Estimates, from a fitted model

Columns: ML-estimated C44 [GPa]; ML-estimated coefficient of thermal conductivity [W/(m K)]
LaB₂: 100 30.1
Hf₀.₉Ge₀.₁S₂ (Fm-3m): 18.7 2.75
Hf₃Si: 78 5.6
Mn1.38Zn2.62: 64 23.3
TbZn₂PO₆: 54 2.34
Sn₀.₉₂Hg₀.₀₈: 14.7 22.7
Al₀.₂₄Sn₀.₅₆Co₆.₃₂W₀.₈₈ (Pm-3m): 132 13.3
Ag₃Co₂F₁₇K₄Ni₃: 21.8 1.29
KYb2SbF10: 23.9 1.28
Sr₀.₀₆La₁.₉₄CuO₄: 63 3.47
MgFe: 44.9 24.6
FeI₃: 7.6 1.11
Zr₂Pt: 43.0 9.3
Mn₁.₇₉Sn₂.₂₁: 43.9 7.8
NiAg: 71 85
ScNi2C3: 73 21.6